Approximate values from a learned model for known or invented materials (not first-principles results).

Li2PrYCd2Sb4 [P-3m1] by ML-PBEsol → shear modulus 27 GPa
tetragonal TiTaS (titanium tantalum sulfide) [P4/nmm], (001) surface plane by ML-r2SCAN+rVV10 → work function 4.2 eV
In0.75Al0.25As0.3125P0.125Sb0.5625/Cd0.75Mg0.25Te heterostructure, (110) orientation, at the in-plane lattice constant of CdTe by ML-HSE06+SOC (remark: this method failed a lab check) → hole barrier from the first layer into the second 0.7 eV
orthorhombic Y3Ge4 (001)/orthorhombic divanadium carbide (110) interface by ML-r2SCAN+rVV10 (remark: this method failed a lab check) → work of separation 3.8 J/m²
hexagonal boron nitride (0001)/orthorhombic Bi2TeO5 (100) heterojunction by ML-r2SCAN+rVV10 with HSE06 band edges → valence offset (film less substrate) -0.5 eV
Y2Ni2O5 [C2/m] by ML-r2SCAN+U (remark: without LO-TO splitting) → highest zone-center phonon 634 cm-1
CaHgZn [Pnma], (101) surface by ML-r2SCAN → work function 3.0 eV
amorphous Sn29Ge23Se48 by ML-r2SCAN+rVV10 (remark: a learned potential made the glass) → formation energy -0.2 eV/atom
orthorhombic Ga3Tc8W4O36 (gallium technetium tungsten oxide) [Pmmm] by ML-r2SCAN → formation energy -1.8 eV/atom
BaLuCuSe3 [Pnma] by ML-r2SCAN → mean linear thermal expansion at 300 K 14 ppm/K
a-Ge7Sb6Si6Te81 by ML-r2SCAN+D3 (remark: a learned potential made the glass) → formation energy 0.1 eV/atom
cubic NaPrTe2 (sodium praseodymium telluride) [Fd-3m], (311) surface plane, from the bulk band edges by ML-HSE06 (remark: 4f levels left out) → ionization potential 5.1 eV
Ca2TeSe [P-1], (-212) surface, from the bulk band edges by ML-r2SCAN+rVV10 → ionization potential 4.8 eV
Tb2Si2O7 [C2/m] by ML-r2SCAN, quasi-harmonic to first order → mean linear thermal expansion at 300 K by r2SCAN 2 10⁻⁶/K
monolayer phosphorene on Rh(110) by ML-r2SCAN+rVV10 → unrelaxed work of separation 5.0 J/m²
orthorhombic magnesium selenite [Pnma], Yb_Mg, Δμ at the growth limit of lowest defect ΔH_f by ML-r2SCAN with HSE06 band edges (remark: further charges may be stable) → formation energy with Fermi level in mid gap 1.3 eV
rhombohedral Sr-Au-Ga compound SrAu6Ga [R-3m] by ML-PBEsol → resistivity at 300 K 28 μΩ cm
P42/mnm RuO2(100) on P4/nmm PrOCl(001) by ML-r2SCAN+rVV10 with HSE06 band edges (remark: this method failed a lab check; 4f levels left out) → electron barrier 3.6 eV
Li16V3S11 [R-3m], neutral S vacancy, S-rich by ML-HSE06 → formation energy 5.0 eV
amorphous Al2O3-doped SnO2 (17 mol% Al2O3) by ML-r2SCAN+rVV10 (remark: a learned potential made the glass) → formation energy -2.1 eV/atom
rhodium (111) in contact with molybdenum dioxide (−101) (tugarinovite structure) by ML-r2SCAN+rVV10 (remark: this method failed a lab check) → work of separation 1.9 J/m²
tetragonal Al2SbAs [I-42d] by ML-r2SCAN and r2SCAN+rVV10 → static dielectric constant 11
a-Mg0.57Si0.43OxNy (N/(N+O) = 0.12) by ML-r2SCAN (remark: a learned potential made the glass) → estimated gap with tail states 3.5 eV
RhSb on aluminum antimonide (001) by ML-r2SCAN with HSE06 band edges (remark: this method failed a lab check) → electron barrier 1.0 eV